We used a machine-learned model to estimate what the named method would give for every value below; these are not calculations or measurements. Some random noise has been added.

The ML-estimated r2SCAN segregation energy for an extra hydrogen atom between lattice sites sitting between the CrGe (FeSi type) film and the Si(111) surface (remark: an idealized interface) is -1.7 eV.
Result for the Mg–Na complex (Mg_Si–Na_i) in silicon, ML-estimated HSE06 level, association energy for neutral defects (positive means attraction): about 1.74 eV.
Applied to an extra hydrogen atom between lattice sites at the interface between Na and Si(110) (remark: an idealized interface), ML-estimated r2SCAN gives the segregation energy (dopant energy at the best interface site minus that inside the semiconductor) as -1.7 eV.
Note that the ML-estimated HSE06 E_bind for neutral pair from neutral constituents (positive = bound) for B at a substitutional site paired with Ta at a substitutional site (B_Si–Ta_Si) in Si is 1.6 eV.
The ML-estimated HSE06 value of the binding energy E$_b$ (neutral pair from neutral constituents, energy released on pairing) for the Sc–Na complex (Sc$_{i}$–Na$_{Si}$) in zinc-blende Si$_{0.5}$Ge$_{0.5}$ (ordered alloy phase) is about 3.1 eV.
The ML-estimated HSE06 value of the capture energy (drop in energy on adding one neutral interstitial to the neutral cluster) for one hafnium atom in an interstitial position trapped by a vacancy whose nearest neighbours include two C in diamond cubic silicon (Fd-3m, #227) is about 5.72 eV.
The ML-estimated HSE06 value of the interstitial detachment energy (cost of moving the added interstitial far from the cluster, all species neutral) for an interstitial molybdenum atom attached to the dopant-decorated vacancy Mg3V in germanium is 2.6 eV.
For a system consisting of a dopant-vacancy complex of composition B2Be2V in α-germanium, the ML-estimated HSE06 total neutral-cluster binding energy is 1.3 eV.
Property: pair binding energy (neutral defects, energy cost of separating the pair); system: a scandium-for-magnesium substitution paired with a tellurium-for-oxygen substitution in B1 MgO; ML-estimated HSE06 value: -0.2 eV.
The entry for the nearest-neighbour configuration of the Fe_Te substitutional defect and substitutional fluorine on the Mo site in MoTe₂ monolayer records the ML-estimated HSE06 neutral-pair binding energy (positive when the pair is more stable than its separate neutral parts) as about 3.5 eV.
Question: For substitutional magnesium on the Ge site at an interface site in the Eu (bcc)/Ge(001) stack (remark: an idealized interface), what is the interface segregation energy (lowest-energy interface site minus semiconductor bulk site) in ML-estimated r2SCAN? Answer: about -1.5 eV.
The ML-estimated r²SCAN+rVV10 functional places the relaxed adhesion energy (work per area to split the interface, minimized over which surface keeps the impurity) for an interface holding hydrogen at 7.0 atoms per nm² between TiAl(101) and polar orthorhombic hafnia-type HfO₂(210) (remark: this method failed a lab check: a work of adhesion's change between two substrates) at 1.3 J m⁻².
The ML-estimated HSE06 binding energy (neutral defects, energy released on pairing) for the palladium–scandium complex (Pdᵢ–Scᵢ) in zinc-blende Si₀.₅Ge₀.₅ (F4̄3m, No. 216, an ordered alloy) is 1.1 eV.
